Estimates, from a fitted model

For each compound: ML-estimated thermal expansion coefficient [10⁻⁶/K]; ML-estimated bulk modulus B [GPa]
Mo2AlC: 8.3, 210
NaZn4P3: 19.5, 53
PO2: 22.8, 25
CuO3: 19.7, 30
Ba4GdB3O10: 10.9, 80
MgCu(SiO3)2: 7.7, 110
P-1 Ca3Hf2B6Se16: 12.7, 40
SiNi2S4: 13.4, 90
NiTeH14O11: 26.1, 33
CrRbS2: 13.9, 61
MgHf2(PO5)2: 4.3, 140
Ba(HS)2: 18.1, 21
Fe(HS)2: 16.2, 26
Dy0.05Sc4.95Pt9Si7: 10.7, 180
Al1.996SiB0.004O5: 7.7, 160
Al2CoGeO6: 8.3, 180
LiSeNO2: 32.9, 28
La3.92Tb0.08Mg3O9.78: 11.8, 140
NbReLi6: 24.7, 37
Al0.95In0.05Sb: 4.4, 56
Fe0.4Co1.6C0.159N0.721: 11.5, 210
Fd-3m Fe2HgO4: 7.0, 160
LiTi6SiAs4: 11.9, 120
BaCrH2O2F3: 18.0, 51
Ba2NiO3: 14.6, 80
Cu6S5: 15.8, 80
Bi1.98Nb0.02PdTe4O12: 14.9, 44
ScCoO3: 9.3, 220
RbGd(TeO4)2: 11.4, 71